Properties predicted by machine learning for real and hypothetical materials (not first-principles results):

Calculations on a film of Mg (0001) on NbB (010) with ML-r2SCAN+rVV10 (remark: this method failed a lab check) yield an interfacial cleavage energy of 2.63 J/m².

Calculations on a film of CuAu (101) on Nb-terminated NbB2 (0001) with ML-r2SCAN+rVV10 (remark: this method failed a lab check) yield an interfacial cleavage energy of 4.06 J/m².

Calculations on a film of Ti (0001) on YTaO4 (−111) with ML-r2SCAN+rVV10 (remark: this method failed a lab check) yield an interfacial cleavage energy of 2.47 J/m².

Calculations on a film of Rh (111) on NiGe (011) with ML-r2SCAN+rVV10 (remark: this method failed a lab check) yield an interfacial cleavage energy of 3.36 J/m².

With ML-r2SCAN+rVV10, we obtain for Ga(010) on WB(112) (α-MoB structure) (remark: this method failed a lab check) an interfacial cleavage energy of 2.49 J/m².

With ML-r2SCAN+rVV10, we obtain for a film of Cu (001) on MoB (110) (remark: this method failed a lab check) an interfacial cleavage energy of 3.42 J/m².

Calculations on a film of Co (0001) on PdSi (011) with ML-r2SCAN+rVV10 (remark: this method failed a lab check) yield an interfacial cleavage energy of 3.30 J/m².

With ML-r2SCAN+rVV10, we obtain for a film of Nb (110) on O-terminated PtCoO2 (0001) (remark: this method failed a lab check) an interfacial cleavage energy of 5.11 J/m².

Calculations on Rh(001) on SrF2(111) (fluorite structure) with ML-r2SCAN+rVV10 (remark: this method failed a lab check) yield an interfacial cleavage energy of 0.62 J/m².

With ML-r2SCAN+rVV10, we obtain for a film of Al3Sc (111) on MgF2 (101) (remark: this method failed a lab check) an interfacial cleavage energy of 0.55 J/m².

Calculations on a film of Ru (0001) on V-terminated V3Si (001) with ML-r2SCAN+rVV10 (remark: this method failed a lab check) yield an interfacial cleavage energy of 5.06 J/m².

Calculations on Ru(0001) on Ta2O5(100) (B-type pentoxide structure) with ML-r2SCAN+rVV10 (remark: this method failed a lab check) yield an interfacial cleavage energy of 1.43 J/m².